Estimates for ideal, clean interfaces

We ran estimated r²SCAN+rVV10 on orthorhombic NiSi (011) on orthorhombic SrCaSn (100) (remark: this method failed a lab check: work of separation) and found that its work of separation W<sub>sep</sub> is 1.8 J/m^2.
We ran estimated r²SCAN+rVV10 on MAX-phase V<sub>2</sub>GaC (0001) on tetragonal AgAlS<sub>2</sub> (103) (remark: this method failed a lab check: work of separation) and found that its work of separation W<sub>sep</sub> is 2.8 J/m^2.
We ran estimated r²SCAN+rVV10 on L21 Co<sub>2</sub>FeAl (110) on cubic BeS (110) (remark: this method failed a lab check: work of separation) and found that its work of separation W<sub>sep</sub> is 1.2 J/m^2.
We ran estimated r²SCAN+rVV10 on Pnma PtSi(101) on R-3m KSmS2(0001) (remark: this method failed a lab check: work of separation) and found that its work of separation W<sub>sep</sub> is 0.4 J/m^2.
When trigonal Ti<sub>2</sub>O (01-11) on cubic CdS (110) is calculated with estimated r²SCAN+rVV10 (remark: this method failed a lab check: work of separation), the work of separation W<sub>sep</sub> is 1.8 J/m^2.
When hexagonal Ti (0001) on tetragonal Ti<sub>3</sub>Ge (110) is calculated with estimated r²SCAN+rVV10, the work of separation W<sub>sep</sub> is 3.8 J/m^2.
When tetragonal LaCuOS (102) on tetragonal BiOCl (001) is calculated with estimated r²SCAN+rVV10, the work of separation W<sub>sep</sub> is 0.6 J/m^2.
When V(110) on MgCO3(10−14) (calcite structure) is calculated with estimated r²SCAN+rVV10 (remark: this method failed a lab check: a work of adhesion's change between two substrates), the work of separation W<sub>sep</sub> is 0.9 J/m^2.
When cubic TiRu (100) on sulvanite-type Cu<sub>3</sub>VSe<sub>4</sub> (100) is calculated with estimated r²SCAN+rVV10 (remark: this method failed a lab check: work of separation), the work of separation W<sub>sep</sub> is 2.4 J/m^2.
We ran estimated r²SCAN+rVV10 on fcc Pd (100) on defect chalcopyrite ZnIn<sub>2</sub>Te<sub>4</sub> (100) (remark: this method failed a lab check: work of separation) and found that its work of separation W<sub>sep</sub> is 2 J/m^2.
When Pm-3m FeNi3(110) on Pm-3m HfIr3(110) is calculated with estimated r²SCAN+rVV10, the work of separation W<sub>sep</sub> is 4.4 J/m^2.
We ran estimated r²SCAN+rVV10 on Fm-3m ZrO2(111) on P213 RuSi(110) and found that its work of separation W<sub>sep</sub> is 1.2 J/m^2.
When P42/mnm RuO2(101) on Fd-3m ZrMo2(110) is calculated with estimated r²SCAN+rVV10, the work of separation W<sub>sep</sub> is 4.9 J/m^2.
When cubic Ag<sub>2</sub>O (100) on monoclinic YTaO<sub>4</sub> (001) is calculated with estimated r²SCAN+rVV10, the work of separation W<sub>sep</sub> is 1.1 J/m^2.
When β-BaO<sub>2</sub>H<sub>2</sub> (001) on wurtz-stannite Cu<sub>2</sub>HgSiSe<sub>4</sub> (010) is calculated with estimated r²SCAN+rVV10, the work of separation W<sub>sep</sub> is 0.6 J/m^2.
We ran estimated r²SCAN+rVV10 on half-Heusler DyNiSb (100) on trirutile ZnSb<sub>2</sub>O<sub>6</sub> (100) and found that its work of separation W<sub>sep</sub> is 2.5 J/m^2.
We ran estimated r²SCAN+rVV10 on tetragonal MoO<sub>2</sub> (101) on hexagonal LaZn<sub>5</sub> (0001) and found that its work of separation W<sub>sep</sub> is 2.3 J/m^2.
When C49 ZrSi<sub>2</sub> (001) on hexagonal MoC (10-10) is calculated with estimated r²SCAN+rVV10, the work of separation W<sub>sep</sub> is 3.7 J/m^2.
We ran estimated r²SCAN+rVV10 on the La (111)/MgF<sub>2</sub> (100) interface (remark: this method failed a lab check: a work of adhesion's change between two substrates) and found that its work of separation W<sub>sep</sub> is 0.6 J/m^2.
We ran estimated r²SCAN+rVV10 on BaNiO3(11-20) with a TiC(100) overlayer (remark: this method failed a lab check: work of separation) and found that its work of separation W<sub>sep</sub> is 1.4 J/m^2.
When hexagonal perovskite Ba<sub>5</sub>Nb<sub>4</sub>O<sub>15</sub> (0001) on rhombohedral CdCl<sub>2</sub> (0001) is calculated with estimated r²SCAN+rVV10, the work of separation W<sub>sep</sub> is 0.3 J/m^2.
We ran estimated r²SCAN+rVV10 on trigonal La<sub>2</sub>O<sub>2</sub>S (0001) on orthorhombic YF<sub>3</sub> (101) and found that its work of separation W<sub>sep</sub> is 0.9 J/m^2.
We ran estimated r²SCAN+rVV10 on hexagonal Re (0001) on η′-Cu<sub>6</sub>Sn<sub>5</sub> (110) and found that its work of separation W<sub>sep</sub> is 3 J/m^2.
When tetragonal FeNi (100) on cubic NaCl (100) is calculated with estimated r²SCAN+rVV10 (remark: this method failed a lab check: work of separation), the work of separation W<sub>sep</sub> is 0.5 J/m^2.